According to ML-r²SCAN+rVV10, a-(SiO2)0.87(Al2O3)0.079(B2O3)0.051 (remark: a learned potential made the glass) has a formation energy of -2.9 eV/atom.
According to ML-DFT-r2SCAN, K2HfTe3O12 [R-3m] has a shear modulus of 79 GPa.
According to ML-DFT-r2SCAN, K3Sr9In14P [P3m1] has a formation energy of -0.5 eV/atom.
At the ML-DD-RSH-CAM level, P vacancy in MgGa2SiP4 [I-42m] (remark: further charges may be stable) shows a transition level above valence band (0/-1) of 1.5 eV.
According to ML-DFT-r2SCAN, a neutral N monovacancy (V_N) in B3O3N [R32] (N-rich) has a formation energy of 8.1 eV.
According to ML-r²SCAN with HSE06's shift, a-Sb52Se10S38 (at.%) (remark: a learned potential made the glass; this method failed a lab check) has a predicted Tauc gap of 0.9 eV.
At the ML model of a learned potential level, a-(SiO2)0.758(Al2O3)0.199(Y2O3)0.043 shows a density of 2.5 g/cm³.
At the ML-HSE06 with spin–orbit coupling level, the In0.375Ga0.625As0.0625Sb0.9375–MgSTe (Te fraction 0.4375) heterointerface, strained to GaSb (001) (remark: this method failed a lab check) shows an electron barrier from the first layer into the second of 0.8 eV.
At the ML-r²SCAN+U level, cubic perovskite BaMnO3 (at 300 K) shows an isotopically pure lattice thermal conductivity of 9 W/(m K).
At the ML-DFT-PBEsol level, La4HfNb5Rh9 [Immm] shows a shear modulus of 44 GPa.
At the ML-DFT-r2SCAN level, a VNi2Ga contact on AlGaN2(0001) shows an interface energy of 1.7 J/m².
According to ML-DFT-r2SCAN, LaCrO4 [I4_1/amd] has a formation energy of -2.8 eV/atom.
At the ML-DFT-r2SCAN level, the (10-14) surface of Sr3MgIr8 [R3m] shows a work function of 3.4 eV.
At the ML-DFT-r2SCAN level, Rb3Ta(O2)4(101) surface [I-42m] shows an ionization potential of 3.8 eV.
According to ML-r²SCAN+rVV10, C16H13NO3S2 [P2_1] has a hole mass of 10 m_e.
According to ML-r²SCAN and r²SCAN+rVV10, Zn2TeS [P-4m2] has an electronic permittivity of 6.7.
At the ML-r²SCAN+rVV10 level, the SnSb2Te4 bilayer (remark: this method failed a lab check) shows a work of separation of 0.33 J/m².
According to ML-DFT-r2SCAN, Ca9Zn2FeZr12O36 [P1] has a shear modulus of 59 GPa.
According to ML-r²SCAN+rVV10, Cu3Ag11 [Immm] has a shear modulus of 34 GPa.
At the ML-r²SCAN+rVV10 with HSE06 band edges level, Ir(100) [Fm-3m]/Al5C3N(0001) [P6_3/mmc] (remark: this method failed a lab check) shows an electron barrier of 0.9 eV.
At the ML-DFT-r2SCAN level, Ba7Mg5Si8O28 [P1] shows a static dielectric constant of 9.
According to ML-DFT-r2SCAN, amorphous La44Si42Al14 oxide (remark: a learned potential made the glass) has a formation energy of -3.4 eV/atom.
According to ML-r²SCAN+rVV10 with HSE06 band edges, single-layer WSSe (S side down) contacted by Zn(10-10) (remark: this method failed a lab check) has an electron barrier of 0.5 eV.
At the ML-r²SCAN+rVV10 with HSE06 band edges level, Pbcm CaNb2O4(010) on Fm-3m Ar(111), fit 4 shows a valence offset (film less substrate) of 7.0 eV.
According to ML-DFT-r2SCAN, La2GaAlO6 [C2/m] (temperature: 300) has a mean lattice thermal conductivity with one isotope of each element at 300 K by the Boltzmann equation in r2SCAN of 5 W/(m K).
At the ML-r²SCAN+rVV10 level, CdZnBiI(001) surface [Pmma] shows an ionization potential of 5.0 eV.
According to ML-r²SCAN+rVV10, KYGeSe4 [P21] has an electron effective mass of 1.0 m_e.
According to ML-r²SCAN with HSE06's shift, a-In9As48Te27Se16 (at.%) (remark: a learned potential made the glass; this method failed a lab check) has a predicted Tauc gap of 0.8 eV.
At the ML-r²SCAN+rVV10 with HSE06 band edges level, Ag(100) [Fm-3m]/GeO2(110) [P4_2/mnm] (remark: this method failed a lab check) shows an electron barrier of 0.3 eV.
According to ML-r²SCAN+rVV10, FrRbGa2S7 [C2] has a hole mass of 3.1 m_e.
At the ML-r²SCAN with HSE06's shift level, amorphous Pb35La32Si18Co15 oxide (remark: a learned potential made the glass; this method failed a lab check) shows a predicted Tauc gap of 3.2 eV.
According to ML-r²SCAN+rVV10 with HSE06 band edges, Pt(111) on La2SiO5(100) (X1 oxyorthosilicate structure) has an electron barrier of 3.7 eV.